1. Rb3K4O2I3 in Immm: ML-r2SCAN+rVV10 conduction-band effective mass 0.4 m_0
2. ZrCdAs4O11 in C2/m, Zr vacancy, in the growth that favours it most: ML-r2SCAN with HSE06 band edges (remark: further charges may be stable) defect formation energy at mid-gap 4.1 eV
3. CaO (001)–Al (111) interface: ML-r2SCAN+rVV10 with HSE06 band edges n-type SBH 1.6 eV
4. Ga2IrO6 in Pnnm: ML-DFT (r2SCAN) predicted VBM–CBM gap 0.3 eV
5. BaAlInAg2Te7 in P4/nmm: ML-r2SCAN+rVV10 predicted VBM–CBM gap 0.1 eV
6. interface of In0.5Al0.375Ga0.125As with Al0.625Ga0.375As0.75Sb0.25, coherently strained to (001)-oriented InSb: ML-HSE06 + SOC (remark: this method failed a lab check) conduction-band edge of the second layer above that of the first layer 0.4 eV
7. interface of InxAl1−xAs (x = 0.5625) with Al0.625Ga0.375As0.5Sb0.5, coherently strained to (001)-oriented In0.55Ga0.45As: ML-HSE06 + SOC (remark: this method failed a lab check) valence-band edge of the first layer above that of the second layer -0.4 eV
8. interface of GaAs with AlxGa1−xP (x = 0.8125), coherently strained to (001)-oriented In0.3125Al0.6875P: ML-HSE06 + SOC (remark: this method failed a lab check) conduction-band edge of the second layer above that of the first layer -0.3 eV
9. Sr2Mg12Cu5 in R-3m: ML-DFT (r2SCAN) predicted VBM–CBM gap 0.0 eV
10. C20H12B2Br2 in P21/c: ML-r2SCAN+rVV10 predicted VBM–CBM gap 2.2 eV
11. MnNiSn2O6 in Cmmm, (201) surface: ML-r2SCAN+rVV10 E_vac − E_VBM 5.0 eV
12. ScAg contact to H-terminated diamond (100): ML-r2SCAN with HSE06 band edges (remark: this method failed a lab check) n-type SBH 4.5 eV
13. Ge2SeS in P21/m, C on S's site: ML-r2SCAN+rVV10 with HSE06 band edges (remark: further charges may be stable) (0/−) acceptor level above the valence band 0.4 eV
14. Pd2Si (10−11)–Cd (0001) interface: ML-r2SCAN+rVV10 (remark: this method failed a lab check) ideal work of separation (W_sep) 1.7 J/m^2
15. Bi solute in Ti at 600 K: ML-DFT (r2SCAN) free energy of solute segregation to grain boundaries -0.4 eV
16. amorphous Hf46Al40Ti14 oxide: ML-r2SCAN+rVV10 (remark: a learned potential made the glass) material density 6.6 g cm⁻³
17. non-crystalline 75.8SiO2–13.7La2O3–10.6Al2O3 (mol%): ML-DFT (r2SCAN) (remark: a learned potential made the glass) predicted band gap including tail states 4.4 eV
18. amorphous Sc0.8La0.2O1.09N0.27 on 4H-SiC: ML-r2SCAN with hybrid band edges (remark: a learned potential made the glass; this method failed a lab check) conduction-band edge of the insulator above that of the semiconductor 0.2 eV
19. Co2Pd in P-3m1: ML-DFT (r2SCAN) free-carrier plasma frequency 6.7 eV
20. 1L-WSi2N4 contacted by NbN (100): ML-r2SCAN+rVV10 unrelaxed work of separation W_sep 0.6 J/m^2
21. Pd3Si2P4 in Pbca: ML-DFT (r2SCAN) shear modulus 63 GPa
22. InP/Zn0.5Mg0.5S0.875Te0.125 on GaP(001): ML-HSE06 + SOC (remark: this method failed a lab check) valence-band edge of the first layer above that of the second layer 1.0 eV
23. Ni13Pd2 in P-1: ML-DFT (r2SCAN) E_f 0.0 eV atom⁻¹
24. Zr4As in P2/m, (20-1) surface plane: ML-DFT (r2SCAN) WF 3.8 eV